Neural-network predictions for real and hypothetical materials.

ML-HSE run on Y2O3 (space group P-6c2), Mn on Y's site (remark: further charges may be stable) finished: donor level (+/0) above E_v = 1.4 eV
ML-r2SCAN+rVV10 with HSE06 band edges run on ordered Cd₀.₇₅Zn₀.₂₅Te (space group I-42m, No. 121), Fe_Zn (remark: further charges may be stable) finished: donor level (+/0) above E_v = 0.3 eV
ML-HSE run on Sn₇Mg₂₄Sr₂O₄₀ (space group R3m, No. 160), F_Mg (remark: further charges may be stable) finished: donor level (+/0) above E_v = 1.5 eV
ML-r2SCAN with HSE06 band edges run on Sr₂OCS₂ (space group R-3m, No. 166), V_O (remark: further charges may be stable) finished: donor level (+/0) above E_v = 2.2 eV
ML-r2SCAN with HSE06 band edges run on ordered Cs₂Te₀.₅S₂.₅ (space group P2₁/m, No. 11), Teᵢ (remark: further charges may be stable) finished: donor level (+/0) above E_v = 0.8 eV
ML-DD-RSH-CAM run on Al₂Ac₄O₉ (space group P2₁/c, No. 14), V_O (remark: further charges may be stable) finished: donor level (+/0) above E_v = 5.6 eV
ML-HSE run on aluminium oxyfluoride (space group P4/nmm, No. 129), V_O (remark: further charges may be stable) finished: donor level (+/0) above E_v = 3.8 eV
ML-r2SCAN with HSE06 band edges run on Sr2ScGaO5 (space group Ima2), Ag on Sc's site (remark: further charges may be stable) finished: donor level (+/0) above E_v = 0.7 eV
ML-r2SCAN+rVV10 with HSE06 band edges run on BaMgTe₂ (space group Pmc2₁, No. 26), Baᵢ (remark: further charges may be stable) finished: donor level (+/0) above E_v = 2.2 eV
ML-DD-RSH-CAM run on copper zinc tin sulfide (space group I-42m, No. 121), Al_Zn (remark: further charges may be stable) finished: donor level (+/0) above E_v = 1.6 eV
ML-HSE run on BiMoO4Cl (space group C2/m), Cl vacancy (remark: further charges may be stable) finished: donor level (+/0) above E_v = 3.0 eV
ML-HSE run on Mg₂P₂Se₆ (space group R-3, No. 148), Cl_Se (remark: further charges may be stable) finished: donor level (+/0) above E_v = 1.2 eV
ML-DD-RSH-CAM run on distrontium stannate (space group Cmce, No. 64), Er_Sr (remark: further charges may be stable; 4f levels left out) finished: donor level (+/0) above E_v = 6.0 eV
ML-HSE run on chalcopyrite lithium aluminum ditelluride, Ni_Li (remark: further charges may be stable) finished: donor level (+/0) above E_v = 1.0 eV
ML-r2SCAN+rVV10 with HSE06 band edges run on Ca6Bi2AsP (space group P21/c), Te on Bi's site (remark: further charges may be stable) finished: donor level (+/0) above E_v = 1.4 eV
ML-HSE run on scandium tungstate (space group Pbcn, No. 60), Zr_Sc (remark: further charges may be stable) finished: donor level (+/0) above E_v = 5.0 eV